A fitted model's guesses for real and hypothetical materials

- F-43m InAs(110) on Cmm2 V2MoO8(010): ML-r2SCAN+rVV10 (remark: this method failed a lab check) work of separation (WoS) 1.00 J m⁻²
- monoclinic Co1 Fe1 P2 Zr4 [Pm, no. 6], (001) face: an ML model of the study of adsorption in HSE06 (starting from r2SCAN's structures) HSE06 adsorption energy of H -1.13 eV